{"formula": "TbCr4Fe8", "sg": "I4/mmm", "xc": "ML-r²SCAN", "ρλ [×10⁻¹⁶ Ω m²]": 22.3}